Estimates, from a fitted model

# ML-estimated electronic permittivity; ML-estimated Debye temperature Θ_D [kelvin]; ML-estimated formation energy [eV/atom]; ML-estimated bulk modulus [gigapascals]; ML-estimated band gap [electron-volts]
ClCs₀.₀₅Rb₀.₉₅ (space group Fm3̄m), 2.19, 160, -2.2, 16.4, 8.27
CdCl, 4.24, 160, -1.0, 23.1, 3.54
CdSn₂S₅, 6.9, 240, -0.57, 46.0, 1.99
OsCl₄, 5.1, 150, -0.57, 14.0, 1.52
Zr₀.₉₆Ti₀.₀₄O₂, 4.88, 590, -3.8, 176, 4.76
SbH₅, 3.63, 170, 0.27, 5.2, 5.70
Cd0.9Mn0.1F2, 2.40, 310, -2.5, 99, 5.98
CuSbTe₂, 21.8, 190, -0.13, 37.7, 0.56